Estimates, from a fitted model

Columns: ML-estimated linear thermal expansion coefficient [10⁻⁶ K⁻¹]; ML-estimated highest optical phonon frequency [meV]; ML-estimated thermal conductivity [W m⁻¹ K⁻¹]; ML-estimated Young's modulus [GPa]
Ca3Ce3SnRu2O15 is 9.5 92 2.2 157
O<sub>4</sub>Rb<sub>6</sub>Zn is 26.2 53 1.0 32.2
O<sub>0.25</sub>K<sub>0.75</sub>P<sub>5.67</sub> is 20.1 92 2.3 29.3
BiGe<sub>2</sub>NaO<sub>6</sub> is 10.3 110 1.7 87
Te<sub>0.9</sub>Sn<sub>0.9824</sub>Se<sub>0.1</sub> is 19.1 8.4 1.8 58
TaC<sub>0.235</sub>N<sub>0.705</sub> is 6.5 81 49 490
Fe<sub>2</sub>As<sub>0.4606</sub>N<sub>0.1974</sub>C<sub>0.262</sub> is 14.8 88 4.0 166
Cl<sub>2</sub>Ge is 28.2 38 1.6 22.8